ML-r²SCAN+rVV10 predicts that amorphous Sc43Y1.3O34N21.7 (remark: a learned potential made the glass) has an E_form of -2.9 eV atom⁻¹.
ML-r²SCAN+rVV10 gives amorphous In26Sn11Se63 (remark: a learned potential made the glass) an E_form of -0.5 eV atom⁻¹.
ML-r²SCAN gives amorphous iron-titanium-phosphorus (52 at.% Fe, 17 at.% Ti and 31 at.% P) (remark: a learned potential made the glass) an E_form of -0.4 eV atom⁻¹.
ML-r²SCAN+rVV10 gives amorphous Si43N27C21H9 at 2.233 g/cm³ (remark: a learned potential made the glass) an E_form of -0.3 eV atom⁻¹.
ML-r²SCAN+rVV10 predicts that amorphous Zr9Se81Te10 (remark: a learned potential made the glass) has an E_form of -0.1 eV atom⁻¹.
ML-r²SCAN+rVV10 predicts that amorphous Si15.3Al13.5Ti5.3Zr1.4O64.4 (remark: a learned potential made the glass) has an E_form of -3.1 eV atom⁻¹.
ML-r²SCAN+rVV10 gives amorphous Ti56W44 oxide (remark: a learned potential made the glass) an E_form of -2.7 eV atom⁻¹.
ML-r²SCAN+rVV10 predicts that amorphous P/Ti-doped Ta2O5 (5 cation % P and 4 cation % Ti) (remark: a learned potential made the glass) has an E_form of -3.0 eV atom⁻¹.
ML-r²SCAN predicts that amorphous yttrium-nickel-boron (75 at.% Y, 11 at.% Ni and 14 at.% B) (remark: a learned potential made the glass) has an E_form of 0.0 eV atom⁻¹.
ML-r²SCAN+rVV10 gives amorphous Si80Ta20 at 2.301 g/cm³ (remark: a learned potential made the glass) an E_form of 0.2 eV atom⁻¹.
ML-r²SCAN+rVV10 gives amorphous Al21.5Zr11.7Bi4.5O62.3 (remark: a learned potential made the glass) an E_form of -3.2 eV atom⁻¹.
ML-r²SCAN+rVV10 gives amorphous arsenic-tellurium (37 at.% As and 63 at.% Te) (remark: a learned potential made the glass) an E_form of 0.1 eV atom⁻¹.